Calculated results with some random noise added

We ran approximate DFT-HSE06 on a complex of In incorporated on the Ga sublattice and a vacant N site in GaN and found that its binding energy ((In_Ga-Vac_N)^•• from In_Ga^× + Vac_N^••, energy released on pairing) is -0.08 eV. We ran approximate DFT-HSE06 on a complex of Cd incorporated on the Ga sublattice and Zn incorporated on the Ga sublattice in GaP and found that its binding energy (Fermi level in the middle of the gap, energy released on pairing) is -0.18 eV. We ran approximate DFT-HSE06 on interstitial Pd diffusion in Al2O3 (R-3c, No. 167) (corundum, doubly positive, unpaired electrons: 2) (remark: If the spin changes on the way, to 0 unpaired electrons, the barrier in r2SCAN could be as low as 2.42 eV; If the spin changes on the way, to 0 unpaired electrons, the barrier in HSE06 could be as low as 2.41 eV) and found that its migration barrier in all three dimensions is 2.86 eV. We ran approximate DFT-HSE06 on a complex of substitutional B and substitutional Pt in Si and found that its (0/-) defect level above the top of the valence band is 0.6 eV. When Pt migration by the interstitial mechanism in Ge (Fd-3m) (diamond-cubic, charge 0) is calculated with approximate DFT-HSE06, the migration barrier in all three dimensions is 0.51 eV. We ran approximate DFT-r2SCAN on interstitial Mo diffusion in C (Fd-3m, No. 227) (diamond-cubic, net charge 0) (remark: At the highest saddle the closed shell isn't the lowest electronic state) and found that its migration barrier in all three dimensions is 3.97 eV. We ran approximate DFT-HSE06 on a complex of O incorporated on the C sublattice and interstitial N in 4H-SiC (remark: O_C–N_i(+1) can rearrange into a lower defect; O_C–N_i(0) can rearrange into a lower defect; O_C–N_i can rearrange into a lower defect) and found that its (+/0) defect level above the top of the valence band is 2.19 eV. We ran approximate DFT-HSE06 on a complex of S incorporated on the O sublattice and Ti incorporated on the Hf sublattice in monoclinic HfO2 and found that its binding energy ((S_O-Ti_Hf)^•••• from S_O^•••• + Ti_Hf^×, energy released on pairing) is 1.35 eV. When vacancy-assisted diffusion of substitutional As on Si sites in CoSi2 (Fm-3m, No. 225) (fluorite-type) is calculated with approximate DFT-r2SCAN, the migration barrier in all three dimensions is 1.98 eV. We ran approximate DFT-HSE06 on a complex of N incorporated on the O sublattice and a vacant In site in InGaZnO4 (P2/m, No. 10) (an ordered alloy) (remark: N_O–v_In(+2) may not be converged; the host may rearrange around N_O(+2); the host may rearrange around v_In(0)) and found that its binding energy ((N_O-Vac_In)^•• from N_O^•• + Vac_In^×, energy released on pairing) is 6.4 eV. When Mg on B's site next to N on B's site in h-BN (P63/mmc) is calculated with approximate DFT-HSE06 (remark: Mg_B–N_B(-2) has rearranged away from the named sites; some electrons of Mg_B–N_B(-2) may be the host's own; the host may rearrange around Mg_B–N_B(-2)), the (-/2-) defect level above the top of the valence band is 5.45 eV. When a complex of S incorporated on the N sublattice and Y incorporated on the Al sublattice in AlN is calculated with approximate DFT-HSE06, the (+/0) defect level above the top of the valence band is 4.82 eV. When a complex of N incorporated on the S sublattice and Re incorporated on the W sublattice in 2H-WS2 is calculated with approximate DFT-HSE06 (remark: the donor level of Re_W is probably too deep), the binding energy (Fermi level in the middle of the gap, energy released on pairing) is 0.55 eV. When a complex of interstitial H and interstitial H in sinoite (Si2N2O) is calculated with approximate DFT-HSE06 (remark: the host may rearrange around H_i–H_i(-2)), the binding energy ((H_i-H_i)′′ from H_i′ + H_i′, energy released on pairing) is -0.14 eV. When a complex of Al incorporated on the Hf sublattice and N incorporated on the O sublattice in ordered Hf0.5Zr0.5O2 (Pc, No. 7) (an ordered alloy) is calculated with approximate DFT-HSE06 (remark: the host may rearrange around Al_Hf–N_O(+6); Al_Hf–N_O(+6) may not be converged; the host may rearrange around Al_Hf(+1); the host may rearrange around N_O(+5); N_O(+5) may not be converged), the binding energy ((Al_Hf-N_O)^•••••• from Al_Hf^• + N_O^•••••, energy released on pairing) is 3.53 eV. When a complex of C incorporated on the As sublattice and Zn incorporated on the Ga sublattice in CuAu-I ordered In0.5Ga0.5As (P-4m2, No. 115) (an ordered alloy) is calculated with approximate DFT-HSE06, the binding energy ((C_As-Zn_Ga)′′ from C_As′ + Zn_Ga′, energy released on pairing) is -0.66 eV. When interstitial N diffusion in GaSb (net charge 0, unpaired electrons: 1) is calculated with approximate DFT-r2SCAN (remark: The search reached its limit of time before it had tried every likely hop, so a lower path is likelier than usual; The final single points moved r2SCAN's barrier by +0.23 eV, so it depends on the k-points, or on which electronic state a run finds), the migration barrier in all three dimensions is 0.52 eV. When a complex of Sc incorporated on the Ti sublattice and a vacant O site in tetragonal SrTiO3 (I4/mcm, No. 140) is calculated with approximate DFT-HSE06 (remark: sensitive to the host's soft mode; the perfect host can distort, which the reference lacks), the binding energy (Fermi level in the middle of the gap, energy released on pairing) is -0.3 eV. We ran approximate DFT-HSE06 on a complex of Y incorporated on the Ti sublattice and a vacant O site in anatase (TiO2) (remark: Y_Ti–v_O(+1) is lower with its parts further apart) and found that its (2+/+) defect level above the top of the valence band is 1.39 eV. When a complex of Al incorporated on the Ga sublattice and Ca incorporated on the Ga sublattice in beta-Ga2O3 is calculated with approximate DFT-HSE06, the binding energy (neutral pair from neutral constituents, energy released on pairing) is -0.13 eV. We ran approximate DFT-HSE06 on a complex of Ge incorporated on the Si sublattice and Ti incorporated on the Si sublattice in β-Si3N4 (remark: Ge_Si–Ti_Si(-3) has rearranged away from the named sites; some electrons of Ge_Si–Ti_Si(-3) may be the host's own) and found that its binding energy ((Ge_Si-Ti_Si)′′′ from Ge_Si′′ + Ti_Si′, energy released on pairing) is -0.17 eV. When interstitial In diffusion in HfSiO4 (I41/amd, No. 141) (zircon-type, triply positive) is calculated with approximate DFT-r2SCAN, the migration barrier along [0 0 1] is 0.21 eV. We ran approximate DFT-HSE06 on a complex of Cl incorporated on the O sublattice and Y incorporated on the Zr sublattice in monoclinic ZrO2 (P21/c, No. 14) and found that its binding energy (neutral pair from neutral constituents, energy released on pairing) is 4.54 eV. When a complex of Cd incorporated on the In sublattice and Cd incorporated on the In sublattice in InP is calculated with approximate DFT-HSE06 (remark: the host may rearrange around Cd_In–Cd_In(0)), the binding energy (neutral pair from neutral constituents, energy released on pairing) is 0.71 eV. We ran approximate DFT-r2SCAN on interstitial As diffusion in ZnTe (singly negative) and found that its migration barrier in all three dimensions is 0.38 eV. When a complex of In incorporated on the Cd sublattice and P incorporated on the Te sublattice in CdTe is calculated with approximate DFT-HSE06, the binding energy (Fermi level in the middle of the gap, energy released on pairing) is 0.43 eV. When a complex of Si incorporated on the As sublattice and interstitial H in GaAs is calculated with approximate DFT-HSE06, the binding energy (Fermi level at the conduction band minimum, energy released on pairing) is -0.13 eV. When interstitial P diffusion in GeO2 (P42/mnm, No. 136) (rutile, net charge +5) is calculated with approximate DFT-r2SCAN (remark: r2SCAN's barrier changed by +0.40 eV from the smaller supercell to the larger, so it may not be converged in the cell's size), the migration barrier along [0 0 1] is 1.75 eV. We ran approximate DFT-HSE06 on a complex of antisite As on the B sublattice and antisite As on the B sublattice in cubic BAs (remark: at or just beyond a band edge in HSE06) and found that its (0/-) defect level above the top of the valence band is 1.68 eV. When interstitial H diffusion in ZnSe (singly positive) is calculated with approximate DFT-r2SCAN, the migration barrier in all three dimensions is 0.79 eV. We ran approximate DFT-HSE06 on a complex of Ge incorporated on the Si sublattice and interstitial Li in quartz (SiO2) (P3221, No. 154) and found that its (+/-) defect level above the top of the valence band is 4.89 eV. When a complex of C incorporated on the S sublattice and F incorporated on the S sublattice in molybdenite (MoS2) (P63/mmc, No. 194) is calculated with approximate DFT-HSE06, the (-/2-) defect level above the top of the valence band is 1.13 eV.